Estimates, from a fitted model

Near room temperature, the ML-estimated highest zone-centre phonon frequency of Ce9As5O5 [P4/n] is 334 cm⁻¹.

The ML-estimated highest optical mode frequency of Mg₂As₀.₃P₁.₇O₇ equals 1066 cm⁻¹.

ML-estimated highest zone-centre phonon frequency of GeC₃ is 1217 cm^-1 at RT.

Exercise 4. Use the fact that the ML-estimated highest Raman-active frequency of NaLaC₂N₄ is 2056 cm^-1.

In contrast, Ga₀.₁₆Al₁.₈₄Se₃ has an ML-estimated highest optical phonon frequency of 55.9 meV.

Subject: Al₂MgTe₄ (I4̄, tetragonal) ML-estimated highest optical phonon frequency
Hi, the value is 9.79 THz.

Importantly, the ML-estimated highest zone-centre phonon frequency of Ag₁₁Cd₂Ge₂PSe₁₄ is 389 wavenumbers.

Quick answer: ErLiRb₂F₆ has a room-temperature ML-estimated highest phonon frequency of 549 cm⁻¹.

The ML-estimated highest optical phonon frequency shown by MgK₅O₄ is 69 meV.